Estimated by a model fitted to DFT

## GaN (space group P63mc), H migration by the interstitial mechanism, wurtzite, charge -1
estimated r2SCAN results
migration barrier: 1.34 eV

## corundum aluminium oxide (space group No. 167), diffusion of oxygen-site tellurium via oxygen vacancies, q=+2
surrogate r2SCAN results
migration barrier: 3.25 eV

## wurtzite aluminium nitride, Mo(Al)–Li(Al)
ML-HSE06 results
binding energy E_b (positive = bound) for Fermi level in the middle of the gap: 1.45 eV

## rhombohedral perovskite lanthanum aluminum oxide, Vac(La)–Mn(La)
estimated HSE06 results
remark: shallow levels aren't counted
(2+/+) charge transition level below the CBM: 5.15 eV

## ordered Hf0.5Zr0.5O2 (space group No. 7), Ti(Zr)–Sc(Hf), ordered mixed crystal
ML-predicted HSE06 results
binding energy E_b (positive = bound) for (Sc(Hf)-Ti(Zr))^+ formed from Sc(Hf)^0 + Ti(Zr)^+: 0.22 eV

## wurtzite ZnO (space group P63mc), Y on Zn's site next to interstitial F
surrogate HSE06 results
remark: shallow levels aren't counted
(+/0) charge transition level above the VBM: 0.12 eV

## β-Ga2O3 (space group C2/m), Mo on Ga's site next to interstitial F
ML-HSE06 results
binding energy E_b (positive = bound) for Fermi level in the middle of the gap: 1.11 eV

## zinc-blende gallium monophosphide (space group No. 216), diffusion of phosphorus-site bromine via phosphorus vacancies, q=+1
ML-predicted r2SCAN results
migration barrier: 2.81 eV

## zinc-blende GaSb (space group F-43m), Fe on Ga's site next to a vacancy of Ga
ML-HSE06 results
remark: shallow levels aren't counted
(-/2-) charge transition level above the VBM: 0.2 eV

## bixbyite scandium(III) oxide (space group No. 206), germanium diffusing interstitially, q=0
surrogate HSE06 results
migration barrier: 1.07 eV

## zinc-blende aluminium arsenide (space group No. 216), palladium diffusing interstitially, q=+2
surrogate r2SCAN results
migration barrier: 0.75 eV

## monoclinic HfO2 (space group P21/c), Mg on Hf's site next to Se on O's site
ML-predicted HSE06 results
binding energy E_b (positive = bound) for (Mg(Hf)-Se(O))^2- formed from Mg(Hf)^2- + Se(O)^0: 0.82 eV

## 4H-carborundum, Si(C)–Li(Si)
ML-HSE06 results
remark: shallow levels aren't counted
(5+/4+) charge transition level above the VBM: 0 eV

## 2H-molybdenum(IV) sulfide (space group No. 194), W(Mo)–P(Mo)
ML-HSE06 results
binding energy E_b (positive = bound) for neutral defects: -0.1 eV

## diamond cubic Si (space group Fd-3m), Mg on Si's site next to interstitial Li
surrogate HSE06 results
binding energy E_b (positive = bound) for (Mg(Si)-Li(i))^+ formed from Mg(Si)^0 + Li(i)^+: 0.53 eV

## α-quartz SiO2 (space group P3221), Zr on Si's site next to interstitial Si
ML-HSE06 results
remark: shallow levels aren't counted
(-/2-) charge transition level above the VBM: 7.78 eV

## monoclinic ZrO2 (space group P21/c), Ba on Zr's site next to Y on Zr's site
surrogate HSE06 results
binding energy E_b (positive = bound) for Fermi level at the conduction band minimum: -0.25 eV

## In2O3 (space group Ia-3), Cu migration by the vacancy mechanism, bixbyite, on In's site, paired with a vacancy of In, charge -4
ML-predicted HSE06 results
migration barrier: 1.89 eV

## rutile tin(IV) oxide (space group No. 136), palladium diffusing interstitially, q=0
ML-r2SCAN results
migration barrier: 0.39 eV

## 2H-tungsten(IV) selenide, Ti(W)–K(W)
ML-estimated HSE06 results
binding energy E_b (positive = bound) for Fermi level at the valence band maximum: 1.22 eV

## hafnon (hafnium(IV) silicate), Sn(Si)–As(Hf)
ML-predicted HSE06 results
binding energy E_b (positive = bound) for neutral defects: 0.49 eV

## ZB indium monophosphide, Sr(In)–B(In)
ML-HSE06 results
remark: shallow levels aren't counted
(+/-) charge transition level above the VBM: 0.15 eV

## sinoite (disilicon dinitride oxide), Vac(N)–Sc(Si)
surrogate HSE06 results
binding energy E_b (positive = bound) for (Sc(Si)-Vac(N))^2- formed from Sc(Si)^- + Vac(N)^-: 0.14 eV

## beta-trisilicon tetranitride (space group No. 176), Zn(Si)–Nb(Si)
ML-estimated HSE06 results
binding energy E_b (positive = bound) for (Nb(Si)-Zn(Si))^2- formed from Nb(Si)^0 + Zn(Si)^2-: 0.32 eV